1. Sr3Be5ZnAs6 (P31m, No. 157), T/K = 300: ML-DFT (r2SCAN) lattice thermal conductivity without isotope scattering 7 W/(m K)
2. a-Si0.6Ca0.4O1.6 gate dielectric on GaP: ML-r2SCAN with hybrid band edges (remark: a learned potential made the glass; this method failed a lab check) CBO (barrier for electrons) 2.4 eV
3. InAsP (P content 56.25%)/GaAsP (P content 43.75%) heterostructure, pseudomorphic on InP(001): ML-HSE06 + SOC (remark: this method failed a lab check) electron barrier from InAs0.4375P0.5625 into GaAs0.5625P0.4375 0.3 eV
4. KCaFe4Ge2As2 (1 0 0) surface (P4/mmm, No. 123): ML-DFT (r2SCAN) surface energy 0.9 J/m²
5. CaCu3Al2 (1 0 0) surface (Cmmm, No. 65): ML-RPBE adsorption energy of atomic hydrogen at the GGA-RPBE level -0.5 eV
6. HfCu2Zn (P63/mmc, No. 194): ML-DFT (r2SCAN) shear modulus 61 GPa
7. Nb6NiC4 (Cmcm, No. 63): ML-DFT (r2SCAN) room-temperature resistivity 60 μΩ·cm
8. BiICl2 (1 1 0) surface (P-1, No. 2), from the bulk band edges: ML-hybrid DFT (HSE06) ionization potential 7.5 eV